ML estimates

## a-Sn0.8Ga0.12Si0.08Ox
ML-r²SCAN+rVV10 results
remark: a learned potential made the glass
ΔEf: -1.84 eV atom⁻¹

## Br4Cl28Cs21K3Rb8 (space group No. 65)
ML-r²SCAN+rVV10 results
estimated band-gap energy: 4.96 eV